Estimates, from a fitted model

Columns: ML-estimated linear thermal expansivity [10⁻⁶ K⁻¹]; ML-estimated bulk modulus [GPa]; ML-estimated Debye temperature [K]; ML-estimated atomic volume Ω [Å³]; ML-estimated Vickers hardness H_V [gigapascals]
ZnS$_{0.09}$Se$_{0.91}$ 8.1 66 277 22.4 1.5
LaV$_{0.94}$P$_{0.06}$O$_4$ 6.2 106 388 13.94 4.9
Sr2ZnB2O6 13.2 89 402 11.68 6.0
Ag$_2$CuO$_7$P$_2$ 12.3 60 293 12.35 3.9
La$_2$LiO$_4$ 15.7 104 388 13.84 5.3
CaW$_{0.95}$Mo$_{0.05}$O$_4$ 13.0 83 341 12.96 3.9
Cd2Ge 18.5 59 231 22.7 2.1
Mg0.95Zn0.05Ag0.95Sb 20.9 54 219 22.5 2.0
GaLi$_3$Si$_2$ 20.0 47.1 467 16.12 4.5
ZrNi$_{0.7}$Co$_{0.3}$Sb 10.5 129 349 18.20 7.7
Cu$_3$C$_4$ 14.1 101 398 11.05 8
NiGa$_2$ 14.4 117 341 14.82 4.4
BaMgO$_2$ (space group P3$_1$21) 10.8 87 372 16.58 5.6
Cs$_2$Sm$_6$SO$_{13}$ 12.4 105 333 16.63 5.4
Zr2SbSe 10.4 108 309 21.7 4.4
LiIn$_5$S$_8$ 13.1 65 257 22.0 2.6